README: all listed values are machine-learned estimates of what the stated method would give and should not be cited as calculations or measurements. Some random noise has been added.

If you need the work of adhesion (energy per area to part the interface into relaxed surfaces, leaving the impurity where the energy is lower) for Zn(0001) bonded to YF3(010) (β-YF3 structure) with 10.8 atoms of Si per square nanometre in between (remark: not checked against measurements), ML-estimated r2SCAN gives 0.00 J/m2.
Here the relaxed work of separation (impurity left on the energetically preferred surface) for a layer of Rh(111) on a substrate of O-ended PtCoO2(0001) (delafossite structure) with 4.2e14 atoms/cm² of Cl sandwiched between them (remark: not checked against measurements) is given by ML-estimated r2SCAN as 0.02 J/m2.
ML-estimated r2SCAN+rVV10 predicts the relaxed work of adhesion for a film of Pd(111) on PtCoO2(11-20) (delafossite structure) with B at a dose of 1.2e15 cm^-2 at the interface (remark: this method has passed no lab check, and failed one on pairs that react) to be about 3.0 J/m².
Next is a film of Ru(0001) on PdCoO2(01-12) (delafossite structure) with 5.8 atoms/nm² of Al at the interface (remark: not checked against measurements), where ML-estimated r2SCAN puts the relaxed separation work (lower of the values for leaving the impurity on the film or on the substrate) at 1.9 J/m2.
Note on Pt(001) bonded to TeO2(101) (paratellurite structure) with N impurities at 5.4e14 cm⁻² in between (remark: this method failed a lab check: a work of adhesion's change between two substrates): relaxed work of separation (cost per unit area of detaching the film, with the impurity on the more favourable face) with ML-estimated r2SCAN+rVV10 is 0.28 J/m².
Turning to the interface between CuAu(101) and ZrO2(001) (tetragonal zirconia structure) containing 10.1 atoms/nm² of F (remark: this method failed a lab check: a work of adhesion's change between two substrates), the ML-estimated r2SCAN+rVV10 work of adhesion (energy per area to part the interface into relaxed surfaces, leaving the impurity where the energy is lower) amounts to about 1.6 J/m².
Our ML-estimated r2SCAN+rVV10 estimate of the interfacial work of separation (both surfaces relaxed, impurity retained by the one that binds it more strongly) for an interface holding S at a coverage of 0.71 ML between Os(0001) and tetragonal zirconia-type ZrO2(101) (remark: this method failed a lab check: a work of adhesion's change between two substrates) is 0.2 J/m2.
The ML-estimated r2SCAN+rVV10 data give the work of adhesion (energy per area to part the interface into relaxed surfaces, leaving the impurity where the energy is lower) for the Pd(001)/polar orthorhombic hafnia-type ZrO2(110) boundary decorated with 10.8 Mn atoms per square nanometre (remark: this method failed a lab check: a work of adhesion's change between two substrates) as 2.4 J/m².
The work of separation after relaxation that ML-estimated r2SCAN assigns to Cd(0001) on HfO2(110) (polar orthorhombic hafnia structure) with an amount of H equivalent to 0.95 ML between them (remark: not checked against measurements) is 0.0 J/m2.
We report the ML-estimated r2SCAN+rVV10 interfacial work of separation (both surfaces relaxed, impurity retained by the one that binds it more strongly) for Zr(0001) on Hf-ended HfB2(0001) (aluminium diboride structure) with a sheet density of 3.4e14 Zr atoms per cm² where the two meet (remark: this method has passed no lab check, and failed one on pairs that react) as about 3.9 J/m2.
The ML-estimated r2SCAN result for the work of adhesion (energy per area to part the interface into relaxed surfaces, leaving the impurity where the energy is lower) of Al2O3(0001) (corundum structure) coated with Sb(0001), with F at a coverage of 1.56 ML at the boundary (remark: not checked against measurements) is 1.41 J/m2.
We consider Al(001) on TiSi2(001) (C49 structure) with C at an areal density of 5.3 nm^-2 trapped beneath the film (remark: not checked against measurements), for which the ML-estimated r2SCAN interfacial work of separation is about 1.9 J/m².
The entry for the Pd(001)/M′-fergusonite-type YTaO4(010) stack with 2.8 Cl atoms per square nanometre between the layers (remark: this method failed a lab check: a work of adhesion's change between two substrates) records the ML-estimated r2SCAN+rVV10 relaxed work of separation as 0.5 J/m2.
Within the ML-estimated r2SCAN approximation, the relaxed work of separation for the interface between In(101) and FeSi-type RhSi(110) containing O impurities at 1.3e15 cm⁻² (remark: not checked against measurements) takes the value 2.0 J/m2.
For an overlayer of Cd(0001) on tetragonal zirconia-type ZrO2(101) with O at 13.2 atoms per nm² at the buried interface (remark: not checked against measurements), the impurity-modified work of separation at the ML-estimated r2SCAN level of theory is 0.0 J/m2.
